Machine-learning estimates for possibly hypothetical materials

| Crystal | Symmetry | Theory | rms Fermi velocity ⟨v_F²⟩^(1/2) [×10⁵ m/s] |
|---|---|---|---|
| Sc2CrSnSe4 | #31 | ML-r2SCAN+rVV10 | 3.0 |
| CdAlZn5 | P-1 | ML-r²SCAN | 11 |
| Ca2AuAl | #225 | ML-r²SCAN | 6.9 |
| PdPt6Zn5 | #71 | ML-r²SCAN | 6.6 |
| Sr2PdGa | #146 | ML-r2SCAN+rVV10 | 3.4 |
| Hf3S4 | I4/mmm | ML-r²SCAN | 7.7 |
| V7Co6Si8NiRh2 | #59 | ML-r²SCAN | 1.6 |
| As3Mo2Rh | #65 | ML-r²SCAN | 3.6 |